Estimated by a model fitted to DFT

compound	space group	system	functional	remark	result
polar orthorhombic HfO2	-	vacancy-assisted As on O sites (with V_O), q = -1	ML-predicted HSE06	-	migration barrier 3.44 eV
θ-Al2O3	-	nearest-neighbour configuration of Sc on the Al sublattice and a single Ta atom replacing Al	ML-estimated HSE06	-	charge-neutral pair binding energy 0.37 eV
rhombohedral LiTaO3	-	substitutional Si on the O sublattice diffusing with a O vacancy carrying total charge 0	ML-predicted r2SCAN	-	migration barrier 2.96 eV
wurtzite GaN	P63mc	complex of substitutional F on the N site and a single Ga interstitial at nearest-neighbour separation	ML-predicted HSE06	-	reaction energy gain for F_N(+2) + Ga_i(+1) → F_N–Ga_i(+3) 0.29 eV
4H-SiC	-	Sn on the C site paired with an extra, interstitial Cr atom	ML-estimated HSE06	shallow levels aren't counted	+2/+1 thermodynamic level (from VBM) 1.26 eV
TiO2	P42/mnm	interstitially diffusing Pd carrying total charge 0, rutile	ML-r2SCAN	-	activation energy for migration 0.71 eV
monoclinic ZrO2	-	nearest-neighbor pair of Se replacing an O atom and C at a Zr site	ML-estimated HSE06	-	charge-neutral pair binding energy 2.07 eV
Hf0.5Zr0.5O2 in hafnia's polar orthorhombic form, with Hf and Zr in alternate (001) planes	-	La_Zr substitutional defect next to In at a site normally held by Zr	ML-estimated HSE06	-	charge-neutral pair binding energy 0.91 eV